Estimated by a model fitted to DFT

fcc iridium [Fm-3m, no. 225], diffusion of Ir-site Cr via Ir vacancies; estimated r2SCAN meta-GGA; migration barrier 2.39 eV
CaF2 [Fm-3m], Cr migration by the interstitial mechanism, fluorite-type, charge +3; surrogate r2SCAN meta-GGA; migration barrier 2.29 eV
rutile germanium dioxide [P4$_2$/mnm, no. 136], migration of the vanadium interstitial, charge state +1; surrogate r2SCAN meta-GGA; migration barrier 0.92 eV
wurtzite aluminum nitride [P6$_3$mc, no. 186], diffusion of N-site Se via N vacancies, charge state -2; ML-estimated r2SCAN meta-GGA; migration barrier 5.02 eV
bixbyite indium oxide [Ia-3, no. 206], migration of the Ti interstitial, charge state +2; surrogate HSE06 hybrid DFT; migration barrier 1.65 eV
zinc-blende aluminum arsenide [F-43m, no. 216], diffusion of As-site F via As vacancies, charge state +3; surrogate r2SCAN meta-GGA; migration barrier 2.34 eV
3C-silicon carbide [F-43m, no. 216], diffusion of C-site N via C vacancies, charge state -1; ML-HSE06 hybrid DFT; migration barrier 3.8 eV
rhombohedral yttrium oxyfluoride [R-3m, no. 166], migration of the C interstitial, charge state 0; estimated HSE06 hybrid DFT; migration barrier 1.64 eV
zinc-blende ZnS [F-43m, no. 216], migration of the Ru interstitial, charge state +3; surrogate r2SCAN meta-GGA; migration barrier 1.16 eV
θ-alumina [C2/m, no. 12], migration of the Fe interstitial, charge state 0; ML-HSE06 hybrid DFT; migration barrier 0.27 eV
zinc-blende ZnTe [F-43m, no. 216], migration of the W interstitial, charge state +2; estimated r2SCAN meta-GGA; migration barrier 1.18 eV
diamond-cubic silicon [Fd-3m, no. 227], migration of the Br interstitial, charge state -1; estimated r2SCAN meta-GGA; migration barrier 1.18 eV
diamond-cubic germanium [Fd-3m, no. 227], migration of the Pd interstitial, charge state +2; ML-predicted r2SCAN meta-GGA; migration barrier 0.47 eV
BeO [P63mc], Fe migration by the interstitial mechanism, wurtzite, charge +1; ML-predicted HSE06 hybrid DFT; migration barrier 1.11 eV
garnet YAG [Ia-3d, no. 230], migration of the As interstitial, charge state -1; ML-HSE06 hybrid DFT; migration barrier 0.71 eV
zinc-blende ZnSe [F-43m, no. 216], diffusion of Zn-site Re via Zn vacancies, charge state -2; estimated r2SCAN meta-GGA; migration barrier 1.68 eV
tetragonal strontium titanate [I4/mcm, no. 140], migration of the H interstitial, charge state -1; surrogate r2SCAN meta-GGA; migration barrier 1.08 eV
wurtzite zinc oxide [P6$_3$mc, no. 186], migration of the Mn interstitial, charge state +1; ML-predicted r2SCAN meta-GGA; migration barrier 0.72 eV
HfO2 [Pca21], N migration by the interstitial mechanism, polar orthorhombic, charge +5; ML-predicted r2SCAN meta-GGA; migration barrier 0.96 eV
ZrSiO4 [I41/amd], As migration by the interstitial mechanism, zircon-type, charge +1; ML-r2SCAN meta-GGA; migration barrier 0.66 eV